Q: What does ML-r2SCAN+rVV10 with HSE06 band edges give for a film of Ba3As2O8(01-12) [R-3m] on LaSF(001) [P4/nmm]?
A: The valence offset (film less substrate) is -1.72 eV.

Q: What does an ML model of a dielectric-dependent hybrid with spin–orbit coupling give for the interface of LaxBi1−xGaO3 (x = 0.5) with AgTaxSb1−xO3 (x = 0.5) on KTaO3(001) (remark: this method failed a lab check)?
A: The hole barrier from the first layer into the second is 0.31 eV.